Estimated by a model fitted to DFT

monoclinic HfO2 [P21/c, No. 14], O_i–Al_Hf center by ML-predicted DFT-HSE06 (remark: shallow levels aren't counted) -> transition level above valence band (-1/-3) 2.78 eV